At the ML-r2SCAN meta-GGA level, Rb2Ga2B2P4O16(OH)2 [P-1] shows a hole effective mass m_p* of 7.3 m₀.